# Estimates from a network trained on simulations for known or invented materials

ML-r2SCAN predicts that the interface between Cr3Ti and a-HfSiO4, with 7 O/nm² at the interface (remark: a learned potential made the glass; this method failed a lab check) has a metal gate effective work function of 4.54 eV.
ML-r2SCAN gives a (001)-oriented surface of orthorhombic nickel gallate (NiGa2O4) (#74) an ionisation energy of 7.96 eV.
ML-r2SCAN+rVV10 predicts that amorphous Si71Ba29 oxynitride with 50% N (remark: a learned potential made the glass) has a density of 3.78 g/cc.
ML-HSE06 predicts that a Si vacancy defect (Vac(Si)) in monoclinic Al2BeSiN4 (#7) (remark: further charges may be stable) has a (0/1-) level relative to the valence band maximum of 2.59 eV.
ML-r2SCAN gives tetragonal Ag8FeCa2 (#123) a compression modulus of 70 GPa.
an ML model of a learned potential gives a-SiScOxNy (Si:Sc = 95:5, O:N = 64:36) a density of 2.64 g/cc.
ML-RPBE predicts that the (110) surface of Co3Ir5Ag16 (P422) has a ΔE_S (RPBE) of -1.09 eV.
ML-r2SCAN+U gives Sr2Ti4In4PdF25 (C2) (remark: without LO-TO splitting) a top zone-centre optical mode of 603 cm^-1.
ML-r2SCAN and r2SCAN+rVV10 gives tetragonal GaAlAg2Se4 (#82) a static relative permittivity of 9.3.
ML-r2SCAN+U+rVV10 and HSE06 predicts that Cs3C2Cl9 (R3) has a static relative permittivity of 4.81.
ML-r2SCAN predicts that orthorhombic Al4Be2Co (#63) has a compression modulus of 117 GPa.
ML-r2SCAN gives orthorhombic Ga5Ir3Zr2 (#36) a plasma energy ħω_p (r2SCAN) of 3.19 eV.
ML-r2SCAN+rVV10 gives a (100)-oriented surface of monoclinic SiTe3 (#12) an E_surf of 0.18 J m⁻².
ML-r2SCAN predicts that a neutral O vacancy defect (Vac(O)) in monoclinic Al6MgLu4O16 (#12) (O-rich limit) has a formation enthalpy of 6.67 eV.
ML-r2SCAN+U predicts that the (100) surface of BiAlO3 (Pnma) (from the bulk band edges) has an ionisation energy of 6.06 eV.
ML-r2SCAN predicts that orthorhombic TlBr2 (#52) has a conduction-band effective mass of 1.09 m_e.
ML-r2SCAN predicts that a (100)-oriented surface of orthorhombic Zn4Pt4Sc3 (#71) has a work function φ of 4.06 eV.
an ML model of a learned potential gives a-Al0.56Si0.36Ta0.08O1.76 a density of 3.05 g/cc.
ML-r2SCAN+rVV10 gives a-Zr0.85Si0.15O2 (remark: a learned potential made the glass) a density of 5.05 g/cc.
ML-r2SCAN gives amorphous Co27Ta19Ti25Zr29 alloy (remark: a learned potential made the glass; the modulus is about 15% above a fully relaxed glass's) an elastic modulus of 92 GPa.
ML-r2SCAN+rVV10 gives amorphous In67Ga26Hf7 oxide (remark: a learned potential made the glass) a density of 6.73 g/cc.
ML-r2SCAN with HSE06's shift gives a-Ge36Sb37Se27 (remark: a learned potential made the glass; this method failed a lab check) a predicted Tauc gap of 0.31 eV.
ML-r2SCAN predicts that Gd12Mn16In3Ir3Rh2 (P4mm) has a shear modulus of 40.2 GPa.
ML-HSE06 gives trigonal Ag4CdSrS4 (#164) a high-frequency dielectric constant of 6.63.